# Machine-learning estimates (not first-principles results)

We ran ML-r2SCAN+rVV10 on ordered ScI0.75Br2Cl0.25 in P63mc and found that its ΔEf is -1.84 eV atom⁻¹.
We ran ML-GW (G₀W₀@r2SCAN) on silver gallium telluride (AgGaTe2) in P63/mmc and found that its estimated electronic band gap is 0.20 eV.
When Cu_i migration in Cu2MgGeSe4 in Pmn21 (ion charge: 1, path: the easiest) is calculated with ML-r2SCAN on a learned potential's paths, the activation energy for migration is 0.24 eV.
When KSmS2(10-14) [R-3m] on a GaAs(110) [F-43m] substrate, fit 2 is calculated with ML-r2SCAN+rVV10 with HSE06 band edges (remark: 4f levels left out), the VBO (KSmS2 − GaAs) is -1.41 eV.
We ran an ML model of a dielectric-dependent hybrid+SOC on the junction between β-Ga2O3 and β-(Al0.625Ga0.375)2O3 (substrate: β-AlGaO3(001)) (remark: this method failed a lab check) and found that its VBO (β-Ga2O3 − β-Al1.25Ga0.75O3) is 0.20 eV.
When the (0001) surface of Y2MgGeO6 in R-3 is calculated with ML-r2SCAN+rVV10, the IP is 5.19 eV.
We ran ML-r2SCAN+rVV10 with HSE06 band edges on 1L HfS2/Sb(01-12) (remark: this method failed a lab check) and found that its ΦBn is 0.25 eV.
We ran ML-r2SCAN+rVV10 on amorphous GaGeSe (atomic ratio Ga:Ge:Se = 12:58:30) (remark: a learned potential made the glass) and found that its density is 5.03 g/cm^3.
When amorphous GaAsSe (atomic ratio Ga:As:Se = 24:37:39) is calculated with ML-r2SCAN+D3 (remark: a learned potential made the glass), the estimated band gap (tail states excluded) is 1.62 eV.
When an Yb(110) [Fm-3m]/PbSe(110) [Fm-3m] stack is calculated with ML-r2SCAN+rVV10 with HSE06 band edges (remark: this method failed a lab check), the ΦBn is -0.25 eV.
We ran ML-r2SCAN+rVV10 on a (012)-oriented surface of CaAuScTe3 in P21/m and found that its E_surf is 0.51 J/m².
We ran ML-HSE06+SOC on the junction between GaPSb (Sb fraction 0.75) and InAsP (P fraction 0.4375) (substrate: In0.375Ga0.625As(001)) (remark: this method failed a lab check) and found that its VBO (GaP0.25Sb0.75 − InAs0.5625P0.4375) is 0.64 eV.
When ZnSe(001) covered by IrSi is calculated with ML-r2SCAN, the interface energy E_int is 1.73 J/m².
When PrIr3Ga2 in P6/mmm is calculated with ML-r2SCAN, the compression modulus is 190 GPa.
We ran ML-r2SCAN on CdSbO2Br in P-1 and found that its hole effective mass is 2.05 m_e.
We ran ML-r2SCAN+rVV10 on CeSeBr in P21/c and found that its directionally averaged lattice thermal conductivity κl at 300 K for a monoisotopic composition (Peierls–Boltzmann equation, r2SCAN) is 1.37 W m-1 K-1.